compound  space group  method  modulus of rigidity [GPa]
ordered RuSi0.875Ge0.125  Pm-3m  ML-r2SCAN meta-GGA  110
ZnRh4La2Sb3  P-4m2  ML-r2SCAN meta-GGA  33.4
Zn9RbK2I21  Pm  ML-r2SCAN+rVV10  6.0
Al2Fe2Si3  Cmcm  ML-r2SCAN+D4  106
TaY4SbSe4  P21/m  ML-r2SCAN meta-GGA  39.6
AuPd12La4  Im-3m  ML-r2SCAN meta-GGA  32.9
Y6C2AsSe3  C2/m  ML-r2SCAN meta-GGA  66
Ni9ZnSc7  Cmce  ML-r2SCAN meta-GGA  39.9
RuBiFe4O4  P21/c  ML-r2SCAN meta-GGA  29.0
AlTi2HfC  P4/mmm  ML-r2SCAN meta-GGA  99
RuAu4Zn5  P4/mmm  ML-r2SCAN meta-GGA  36.3
InPtGe  P2/m  ML-r2SCAN meta-GGA  30.9